| Formula | Theory | Remark | W_sep [J/m²] |
|---|---|---|---|
| P63/mmc MnTe(0001) on P-6m2 GaSe(0001) | ML-r2SCAN+rVV10 | this method failed a lab check | 0.17 |
| P21/c Ba3As14(001) on Cmce BaSiN2(010) | ML-r2SCAN+rVV10 | this method failed a lab check | 0.45 |
| hexagonal Ru(0001)/TiO₂(100) (P4₂/mnm) junction | ML-r2SCAN+rVV10 | this method failed a lab check | 1.39 |
| fcc Al(100)/tetragonal BaSe₃(101) junction | ML-r2SCAN+rVV10 | this method failed a lab check | 1.29 |
| cubic LaSe(100)/orthorhombic CaSc₂O₄(101) junction | ML-r2SCAN+rVV10 | this method failed a lab check | 1.07 |
| β-ThCl₄(001)/perovskite GdScO₃(110) junction | ML-r2SCAN+rVV10 | this method failed a lab check | 1.13 |
| R32 Ni3S2(10-11) on Cc Cu2GeSe3(010) | ML-r2SCAN+rVV10 | this method failed a lab check | 0.85 |
| I4/mmm Pt2Si(101) on I4/mmm Pr2O2Te(101) | ML-r2SCAN+rVV10 | this method failed a lab check | 1.10 |